A fitted model's guesses for possibly hypothetical materials (not simulated directly):

We ran ML-GGA-PBEsol on the (21-31) surface plane of Al12 Ge1 in R-3 and found that its work function is 4.13 eV.
We ran ML-r2SCAN+rVV10 with HSE06 band edges on the tetragonal SnO2(100)/tetragonal KAgO(110) heterointerface and found that its band offset VBM(film) − VBM(substrate) is -2.46 eV.
When B3 N6 Na1 Th2 in P-1 is calculated with ML-HSE06 with spin-orbit coupling where it matters, over all directions, the electron effective mass m* is 1.25 mₑ.
We ran ML-r2SCAN with HSE06 band edges on an O vacancy defect in Hf1 O4 Si1 in I4_1/a (remark: further charges may be stable) and found that its (0/−1) charge transition level above the VBM is 6.00 eV.
When an Al0.375Ga0.625N/In0.0625Al0.6875Ga0.25N heterostructure on GaN(0001) is calculated with ML-HSE06 with spin–orbit coupling (remark: this method failed a lab check), the band offset VBM(first layer) − VBM(second layer) is 0.13 eV.
We ran ML-r²SCAN on NiAlGe4 in P4/mmm and found that its modulus of elasticity in shear is 32.9 GPa.
When CrFeSb2 in Pmn21 is calculated with ML-r²SCAN, the estimated energy gap is 0.00 eV.
When R-3m RbHoS2(0001) on Fd-3m Si(111), fit 4 is calculated with ML-r2SCAN+rVV10 with HSE06 band edges (remark: 4f levels left out), the band offset VBM(film) − VBM(substrate) is 0.10 eV.